Estimates for ideal, clean interfaces

When SrMg$_{2}$As$_{2}$ (0001) deposited on CaHCl (001) is calculated with ML-estimated r2SCAN+rVV10, the work per unit area to separate the interface into two free surfaces is 0.31 J/m^2. We ran ML-estimated r2SCAN+rVV10 on MnPt (001) deposited on NaBr (100) (remark: this method failed a lab check: work of separation) and found that its work per unit area to separate the interface into two free surfaces is 0.64 J/m^2. When Cu (100) deposited on YIr$_{2}$ (111) is calculated with ML-estimated r2SCAN+rVV10, the work per unit area to separate the interface into two free surfaces is 3.08 J/m^2. We ran ML-estimated r2SCAN+rVV10 on FeCo (110) deposited on TiGa$_{3}$ (101) and found that its work per unit area to separate the interface into two free surfaces is 3.83 J/m^2. We ran ML-estimated r2SCAN+rVV10 on R-3 CaSnO3(0001) on Cmcm BaPdS2(110) and found that its work per unit area to separate the interface into two free surfaces is 0.72 J/m^2. When Y$_{5}$Ge$_{3}$ (0001) deposited on RbSmSe$_{2}$ (0001) is calculated with ML-estimated r2SCAN+rVV10 (remark: this method failed a lab check: work of separation), the work per unit area to separate the interface into two free surfaces is 0.79 J/m^2. When KErS$_{2}$ (0001) deposited on CaSO$_{4}$ (100) is calculated with ML-estimated r2SCAN+rVV10, the work per unit area to separate the interface into two free surfaces is 0.28 J/m^2. We ran ML-estimated r2SCAN+rVV10 on Li (100) deposited on WSi$_{2}$ (001) and found that its work per unit area to separate the interface into two free surfaces is 2.21 J/m^2. We ran ML-estimated r2SCAN+rVV10 on BAs (110) deposited on KAlF$_{4}$ (001) and found that its work per unit area to separate the interface into two free surfaces is 0.14 J/m^2. When P63/mmc Ti2AlC(0001) on P212121 Ag2GeO3(010) is calculated with ML-estimated r2SCAN+rVV10 (remark: this method failed a lab check: work of separation), the work per unit area to separate the interface into two free surfaces is 5.24 J/m^2. When P21/m MoTe2(001) on P63/mmc Ti(0001) is calculated with ML-estimated r2SCAN+rVV10, the work per unit area to separate the interface into two free surfaces is 2.09 J/m^2. We ran ML-estimated r2SCAN+rVV10 on InP (110) deposited on RbI (110) and found that its work per unit area to separate the interface into two free surfaces is 0.32 J/m^2. When PdCu$_{3}$ (100) deposited on Hf$_{3}$Si$_{2}$ (100) is calculated with ML-estimated r2SCAN+rVV10, the work per unit area to separate the interface into two free surfaces is 4.13 J/m^2. When Pd$_{3}$Sn (100) deposited on Co$_{2}$FeSi (110) is calculated with ML-estimated r2SCAN+rVV10, the work per unit area to separate the interface into two free surfaces is 3.71 J/m^2. When P63/mmc NiAs(10-10) on R-3m SrSn2As2(0001) is calculated with ML-estimated r2SCAN+rVV10, the work per unit area to separate the interface into two free surfaces is 0.7 J/m^2. When LiCl (100) deposited on tetragonal ZrO$_{2}$ (001) is calculated with ML-estimated r2SCAN+rVV10, the work per unit area to separate the interface into two free surfaces is 1.08 J/m^2. When F-43m ErAuSn(110) on P63/mmc WSe2(0001) is calculated with ML-estimated r2SCAN+rVV10, the work per unit area to separate the interface into two free surfaces is 0.8 J/m^2. When Im-3m Li(110) on I4/mcm Ta2Ni(101) is calculated with ML-estimated r2SCAN+rVV10, the work per unit area to separate the interface into two free surfaces is 2.22 J/m^2. We ran ML-estimated r2SCAN+rVV10 on Pn-3m SiC2N4(100) on Pm-3m Ca3PN(100) and found that its work per unit area to separate the interface into two free surfaces is 1.1 J/m^2. When ZrNi$_{3}$ (10-10) deposited on Ag$_{2}$ZnSnS$_{4}$ (001) is calculated with ML-estimated r2SCAN+rVV10 (remark: this method failed a lab check: work of separation), the work per unit area to separate the interface into two free surfaces is 2.2 J/m^2. When P21/m Nb2Se3(10-1) on F-43m CuI(110) is calculated with ML-estimated r2SCAN+rVV10 (remark: this method failed a lab check: work of separation), the work per unit area to separate the interface into two free surfaces is 0.25 J/m^2. When Mn$_{2}$Au (103) deposited on BP (110) is calculated with ML-estimated r2SCAN+rVV10 (remark: this method failed a lab check: work of separation), the work per unit area to separate the interface into two free surfaces is 2.38 J/m^2. We ran ML-estimated r2SCAN+rVV10 on Ti$_{3}$SiC$_{2}$ (0001) deposited on Ti$_{8}$C$_{5}$ (0001) and found that its work per unit area to separate the interface into two free surfaces is 5.55 J/m^2. We ran ML-estimated r2SCAN+rVV10 on TiIr$_{3}$ (100) deposited on Nb (110) and found that its work per unit area to separate the interface into two free surfaces is 5.97 J/m^2. When I4/mmm Ba2ZrO4(110) on P2/c YTaO4(001) is calculated with ML-estimated r2SCAN+rVV10, the work per unit area to separate the interface into two free surfaces is 1.64 J/m^2. We ran ML-estimated r2SCAN+rVV10 on Pnnm CaCl2(110) on R-3m KBiS2(10-14) and found that its work per unit area to separate the interface into two free surfaces is 0.45 J/m^2. We ran ML-estimated r2SCAN+rVV10 on VTc (110) deposited on MoC (10-10) and found that its work per unit area to separate the interface into two free surfaces is 6.09 J/m^2. When GdNbO$_{4}$ (010) deposited on ZnTe (110) is calculated with ML-estimated r2SCAN+rVV10, the work per unit area to separate the interface into two free surfaces is 0.29 J/m^2. We ran ML-estimated r2SCAN+rVV10 on Cmcm AgCuS(110) on Fm-3m PbS(110) and found that its work per unit area to separate the interface into two free surfaces is 0.72 J/m^2. We ran ML-estimated r2SCAN+rVV10 on Zr$_{2}$Si (211) deposited on β-W (110) and found that its work per unit area to separate the interface into two free surfaces is 4.3 J/m^2. When NiGe (001) deposited on TmAu (100) is calculated with ML-estimated r2SCAN+rVV10, the work per unit area to separate the interface into two free surfaces is 3.19 J/m^2. When Ti$_{2}$O (01-11) deposited on TiRu (100) is calculated with ML-estimated r2SCAN+rVV10, the work per unit area to separate the interface into two free surfaces is 4.25 J/m^2.